According to ML-r2SCAN with HSE06's shift, glassy Ga0.22Sb0.13Se0.65 (remark: a learned potential made the glass; this method failed a lab check) has an estimated Tauc gap of 1.5 eV.
According to ML-r2SCAN with HSE06's shift, glassy Te–Se (25 at.% Te and 75 at.% Se) (remark: a learned potential made the glass; this method failed a lab check) has an estimated Tauc gap of 1.0 eV.
At the ML-r2SCAN with HSE06's shift level, glassy In0.46Sn0.29W0.25O2.02 (remark: a learned potential made the glass; this method failed a lab check) shows an estimated Tauc gap of 3.4 eV.
At the ML-r2SCAN with HSE06's shift level, glassy La0.44Hf0.43Ba0.08Si0.05O1.7 (remark: a learned potential made the glass; this method failed a lab check) shows an estimated Tauc gap of 5.4 eV.
According to ML-r2SCAN with HSE06's shift, glassy Ge0.32As0.3Te0.28S0.1 (remark: a learned potential made the glass; this method failed a lab check) has an estimated Tauc gap of 0.6 eV.
According to ML-r2SCAN with HSE06's shift, amorphous Hf38Si38Al18Zr6 oxide (remark: a learned potential made the glass; this method failed a lab check) has an estimated Tauc gap of 5.8 eV.
According to ML-r2SCAN with HSE06's shift, amorphous Si57Al23Ti13B7 oxide (remark: a learned potential made the glass; this method failed a lab check) has an estimated Tauc gap of 4.6 eV.
At the ML-r2SCAN with HSE06's shift level, amorphous Hf61B39 oxynitride with 35% N (remark: a learned potential made the glass; this method failed a lab check) shows an estimated Tauc gap of 3.9 eV.
At the ML-r2SCAN with HSE06's shift level, glassy Ge0.51Te0.36Se0.13 (remark: a learned potential made the glass; this method failed a lab check) shows an estimated Tauc gap of 0.4 eV.
At the ML-r2SCAN with HSE06's shift level, glassy Ge0.29Te0.23Se0.48 (remark: a learned potential made the glass; this method failed a lab check) shows an estimated Tauc gap of 1.1 eV.
At the ML-r2SCAN with HSE06's shift level, glassy Hf0.67Sr0.19La0.14O1.74 (remark: a learned potential made the glass; this method failed a lab check) shows an estimated Tauc gap of 5.5 eV.
At the ML-r2SCAN with HSE06's shift level, glassy Ge0.46As0.04Se0.5 (remark: a learned potential made the glass; this method failed a lab check) shows an estimated Tauc gap of 1.0 eV.